compound  space group  system  functional  surface formation energy [J m-2]
Sr$_{2}$Hg$_{12}$Pt$_{7}$(21-31) surface  P-6  -  ML-DFT-r2SCAN  0.7
ThSiS$_{4}$(100) surface  P2$_{1}$/c  -  ML-DFT-r2SCAN  0.3
Pr$_{3}$NS$_{3}$(114) surface  Pnma  -  ML-DFT-r2SCAN  0.6
Al5Cu10Si8Sb5Au12  I4mm  (112) surface  ML-DFT-r2SCAN  0.8
Sc$_{3}$Tc$_{6}$NiW$_{2}$(110) surface  Fm-3m  -  ML-DFT-r2SCAN  2.5
C12H7CuF5N  P-1  (20-1) surface  ML-DFT-r2SCAN  0.1
Ba$_{6}$In$_{7}$O$_{16}$(110) surface  I-43d  -  ML-DFT-r2SCAN  0.6
ordered MgSe$_{0.75}$Te$_{0.25}$(10-11) surface  R3m  -  ML-r²SCAN+rVV10  0.7
CoHg2  P63/mmc  (10-10) surface  ML-DFT-r2SCAN  0.4
Fr$_{4}$Sc$_{2}$(NH$_{2}$)(OH)$_{2}$F$_{7}$(001) surface  P1  -  ML-DFT-r2SCAN  0.2
Y2TlCrSb2S9  P21  (10-2) surface  ML-r²SCAN+rVV10  0.5
Bi$_{2}$O$_{3}$(100) surface  P2/m  -  ML-DFT-r2SCAN  0.2